- RbNaW3O10 in Pnma, sodium interstitial migration, ion charge: 1, path: the easiest: ML-HSE06 on a learned potential's paths migration barrier 0.57 eV
- Zr3Ta4V4FeW12 in P321, tungsten vacancy migration, path: the easiest: ML-r2SCAN on a learned potential's paths migration barrier 2.58 eV
- Sc2NbC2Se in P-3m1, Sc migration by the vacancy mechanism, path: the easiest: ML-r2SCAN on a learned potential's paths migration barrier 2.72 eV
- AlTaO4 in C2/m, oxygen vacancy migration, ion charge: -2, path: the easiest: ML-r2SCAN on a learned potential's paths migration barrier 0.93 eV
- Sc3Rh2Si3 in Cmcm, scandium interstitial migration, path: the easiest: ML-r2SCAN on a learned potential's paths migration barrier 0.83 eV
- PbGeSe2 in R3m, lead vacancy migration, ion charge: 2, path: the easiest: ML-HSE06 on a learned potential's paths migration barrier 0.80 eV
- Cu3Na in C2/m, copper interstitial migration, path: the easiest: ML-r2SCAN on a learned potential's paths migration barrier 0.15 eV
- Zn2SiO4 in I-42m, oxygen vacancy migration, ion charge: -2, path: the easiest: ML-r2SCAN on a learned potential's paths migration barrier 1.20 eV
- Sn3Ge in P-4m2, Sn migration by the interstitial mechanism, path: the easiest: ML-r2SCAN on a learned potential's paths migration barrier 0.39 eV
- CaMoS4 in P2/c, calcium vacancy migration, ion charge: 2, path: the easiest: ML-r2SCAN on a learned potential's paths migration barrier 0.94 eV
- wurtz-kesterite Ag2ZnSiS4, silver vacancy migration, ion charge: 1, path: the easiest: ML-r2SCAN on a learned potential's paths migration barrier 0.48 eV
- Sc2Ge2O7 in C2/m, scandium vacancy migration, ion charge: 3, path: the easiest: ML-HSE06 on a learned potential's paths migration barrier 1.69 eV
- CoCr4SnS8 in F-43m, Co migration by the interstitial mechanism, path: the easiest: ML-r2SCAN on a learned potential's paths migration barrier 0.66 eV
- Au5In2 in Ibam, Au migration by the interstitial mechanism, path: the easiest: ML-r2SCAN on a learned potential's paths migration barrier 0.19 eV
- RhH3 in C2/m, Rh migration by the interstitial mechanism, path: the easiest: ML-r2SCAN on a learned potential's paths migration barrier 0.92 eV
- BaAuGe in P6_3/mmc, barium vacancy migration, path: the easiest: ML-r2SCAN+rVV10 on a learned potential's paths migration barrier 1.24 eV
- V2FeRh in P4/mmm, V migration by the vacancy mechanism, path: the easiest: ML-r2SCAN on a learned potential's paths migration barrier 0.92 eV
- CaGa2O4 in Pnma, calcium vacancy migration, ion charge: 2, path: the easiest: ML-r2SCAN on a learned potential's paths migration barrier 0.91 eV
- BaTe in Fm-3m, Ba migration by the vacancy mechanism, charge: 2, path: the easiest: ML-r2SCAN+rVV10 on a learned potential's paths migration barrier 1.73 eV
- BeTi2O5 in Cmcm, beryllium interstitial migration, ion charge: 2, path: the easiest: ML-r2SCAN on a learned potential's paths migration barrier 0.97 eV
- Rb8NaPo2 in C222_1, sodium vacancy migration, path: the easiest: ML-r2SCAN on a learned potential's paths migration barrier 0.62 eV
- V2AlC in P6_3/mmc, vanadium vacancy migration, path: the easiest: ML-r2SCAN on a learned potential's paths migration barrier 3.47 eV
- Sc6UCl8O13 in P-1, oxygen vacancy migration, ion charge: -2, path: the easiest: ML-HSE06 on a learned potential's paths migration barrier 0.84 eV